These calculated values have been blurred a little, so none is exact.

According to approximate HSE06 + spin-orbit coupling, the barrier height for holes going from Si0.125Ge0.875 to Si0.875Ge0.125 for a SiGe (Ge content 87.5%)/SiGe (Ge content 12.5%) heterostructure (substrate: Si(001)) equals about 0.58 eV.
The predicted (+/2+) double donor level above the valence band for N(i)-Hf(Al) in aluminum nitride, using approximate HSE06, is about 0.87 eV.
For a system consisting of SrHfO3/Ba0.5Pb0.5SnO3 on LaInO3(001) (remark: this method failed a lab check: barrier for electrons), the approximate dielectric-dependent hybrid + spin-orbit coupling barrier height for electrons going from SrHfO3 to Ba0.5Pb0.5SnO3 is about -3.3 eV.
We report the approximate r2SCAN (2-/-) double acceptor level above the valence band for the Li(Al) defect in α-aluminium oxide (No. 167) as about 1.1 eV.
Based on approximate r2SCAN+rVV10 with HSE06 band edges, the barrier height for holes going from TiS3 to InP for a film of TiS3(001) on InP(110) is estimated at -0.25 eV.
The predicted ΔE_seg (Si0.75Ge0.25 bulk → interface) for interstitial Cl at the Si/Si0.75Ge0.25(001) interface (1.66×10¹⁴ per cm²) (remark: the alloy is an ordered stand-in), using approximate r2SCAN, is about 0.0 eV.
What does approximate r2SCAN (Ansatz, on VASP's structure) give for the bulk-to-site segregation energy of B for Si in plane 5 (site 1, with 4 Si as neighbours) at a contact of amorphous Ti0.50Si0.50 on Si, sample 5? -0.4 eV.
Approximate r2SCAN predicts the Eb for (Cl(C)-Sc(Si))²⁺ formed from Cl(C)³⁺ + Sc(Si)⁻ (energy released on pairing) for Sc(Si)-Cl(C) in 4H-silicon carbide to be about 2.30 eV.
Approximate r2SCAN+rVV10 with HSE06 band edges | a Co2MnSi(111)/AgCuS(100) Schottky contact (remark: this method failed a lab check: a barrier's change between two metals on one substrate) | φBn | 0.86 eV
We consider the ruthenium (20-23) grain boundary containing interstitial carbon (site 3), substitutional sulfur (loose site) and a host vacancy (tight site), for which the approximate r2SCAN (Ansatz, on a learned potential's structure, coarse mesh, grain ang: 14, relaxed ang: 10) grain boundary segregation energy per defect is -1.69 eV.
The table lists the approximate HSE06 Eb for p-type limit, EF = Ev (energy released on pairing) for B(Ge)-As(Si) in zinc-blende Si0.5Ge0.5 (No. 216, an ordered alloy) as -0.09 eV.
Approximate r2SCAN | N migration by the interstitial mechanism in HfZrO4 (Pc, ordered ferroelectric, charge -3) | E_mig along [1 0 0] | 1.18 eV
Note that the approximate HSE06 Eb for neutral defects (energy released on pairing) for Si(Ga)-Be(Ga) in gallium(III) nitride is about 3.2 eV.
As for V(O)-mediated Cl(O) diffusion in zircon-type ZrSiO4 (No. 141, 3+ charge state), the energy of the highest saddle point for an impurity jump with approximate r2SCAN comes out at about 3.09 eV.
If approximate r2SCAN+rVV10 with HSE06 band edges is used for a Hf2S(10-10)/AlP(111)A Schottky contact (remark: this method failed a lab check: a barrier's change between two metals on one substrate), the resulting φBn is 0.4 eV.
